Estimates from a network trained on simulations for real and hypothetical materials

| Compound | Space group | System | Theory | Remark | Result |
|---|---|---|---|---|---|
| a-SiO2/a-HfO2 interface with Al–Ti oxide interlayer (cation ratio 50:50, total cation dose 3.6×10¹⁴ cm⁻²) | - | - | ML-DFT-r2SCAN | a learned potential made the glass; this method failed a lab check; the HfO2 is largely crystalline | threshold shift 0.081 V |
| hexagonal GaCr3Ti2 | #194 | (11-20) surface plane | ML-DFT-r2SCAN | - | surface energy 2.11 J/m² |